A fitted model's guesses (not first-principles results):

PtSe2 monolayer contacted by Ag(111) by ML-r2SCAN+rVV10 with HSE06 band edges (remark: this method failed a lab check) → Schottky barrier Φn 0.73 eV
monolayer WS2 on TiSe2 by ML-r2SCAN+rVV10 with HSE06 band edges (remark: this method failed a lab check) → Schottky barrier Φn 1.60 eV
GaS monolayer contacted by TaC(100) by ML-r2SCAN+rVV10 with HSE06 band edges (remark: this method failed a lab check) → Schottky barrier Φn 0.30 eV
GeS monolayer contacted by Sb(01-12) by ML-r2SCAN+rVV10 with HSE06 band edges (remark: this method failed a lab check) → Schottky barrier Φn 1.14 eV
monolayer HfS2 on HfSiS by ML-r2SCAN+rVV10 with HSE06 band edges (remark: this method failed a lab check) → Schottky barrier Φn 0.25 eV
ZrSe3 monolayer contacted by Au(110) by ML-r2SCAN+rVV10 with HSE06 band edges (remark: this method failed a lab check) → Schottky barrier Φn 0.31 eV
Sb2Te3 monolayer contacted by Ru(0001) by ML-r2SCAN+rVV10 with HSE06 band edges (remark: this method failed a lab check) → Schottky barrier Φn -0.26 eV
MoTe2 monolayer contacted by Ni(111) by ML-r2SCAN+rVV10 with HSE06 band edges (remark: this method failed a lab check) → Schottky barrier Φn 0.71 eV
BiOI monolayer contacted by 1T-TaSe2 by ML-r2SCAN+rVV10 with HSE06 band edges (remark: this method failed a lab check) → Schottky barrier Φn 0.20 eV
h-BN monolayer contacted by Mo(111) by ML-r2SCAN+rVV10 with HSE06 band edges (remark: this method failed a lab check) → Schottky barrier Φn 1.89 eV
HfS2 monolayer contacted by Mo(111) by ML-r2SCAN+rVV10 with HSE06 band edges (remark: this method failed a lab check) → Schottky barrier Φn 0.38 eV
MoSi2N4 monolayer contacted by Cd(0001) by ML-r2SCAN+rVV10 with HSE06 band edges (remark: this method failed a lab check) → Schottky barrier Φn 0.08 eV
monolayer Sb2Te3 on TiC(100) by ML-r2SCAN+rVV10 with HSE06 band edges (remark: this method failed a lab check) → Schottky barrier Φn 0.01 eV
GaS monolayer contacted by TiN(100) by ML-r2SCAN+rVV10 with HSE06 band edges (remark: this method failed a lab check) → Schottky barrier Φn 0.23 eV
α-In2Se3 monolayer (tetrahedral In down) contacted by ZrSiS by ML-r2SCAN+rVV10 with HSE06 band edges (remark: this method failed a lab check) → Schottky barrier Φn 0.77 eV
MoTe2 monolayer contacted by NbS2 by ML-r2SCAN+rVV10 with HSE06 band edges (remark: this method failed a lab check) → Schottky barrier Φn 1.41 eV
α-In2Se3 monolayer (tetrahedral In down) contacted by IrO2(110) by ML-r2SCAN+rVV10 with HSE06 band edges (remark: this method failed a lab check) → Schottky barrier Φn 0.74 eV
monolayer WSSe (S side down) on Al(110) by ML-r2SCAN+rVV10 with HSE06 band edges (remark: this method failed a lab check) → Schottky barrier Φn 0.31 eV
h-BN monolayer contacted by ZrN(100) by ML-r2SCAN+rVV10 with HSE06 band edges (remark: this method failed a lab check) → Schottky barrier Φn 0.72 eV
SnS monolayer contacted by NbC(100) by ML-r2SCAN+rVV10 with HSE06 band edges (remark: this method failed a lab check) → Schottky barrier Φn 0.60 eV
monolayer WSe2 on ZrSiS by ML-r2SCAN+rVV10 with HSE06 band edges (remark: this method failed a lab check) → Schottky barrier Φn 1.35 eV
HfS2 monolayer contacted by Tl(10-10) by ML-r2SCAN+rVV10 with HSE06 band edges (remark: this method failed a lab check) → Schottky barrier Φn 0.24 eV
BiOCl monolayer contacted by Pt(100) by ML-r2SCAN+rVV10 with HSE06 band edges (remark: this method failed a lab check) → Schottky barrier Φn 0.16 eV
ZrNCl monolayer contacted by W(100) by ML-r2SCAN+rVV10 with HSE06 band edges (remark: this method failed a lab check) → Schottky barrier Φn -0.19 eV